Estimates, from a fitted model

Columns: ML-estimated melting temperature T_m [K]; ML-estimated bulk modulus [gigapascals]; ML-estimated enthalpy of formation [eV/atom]; ML-estimated thermal conductivity [W/(m K)]
CNF (R3m): 189, 5.8, -0.33, 4.18
Mg17Ba12O29: 2015, 102, -3.0, 3.48
Mg5Ca6Ge7O25: 1668, 91, -2.7, 2.65
NiSnY4: 1377, 59, -0.55, 1.63
Co2Sb (Pmmn): 1311, 139, -0.06, 12.0
Hf0.2Sn0.8O2: 2108, 211, -2.3, 24.5
PF3: 184, 5.1, -2.4, 1.72
Cs0.96Rb0.04Tl0.84Cl3 (Fm-3m): 694, 16.9, -1.5, 0.496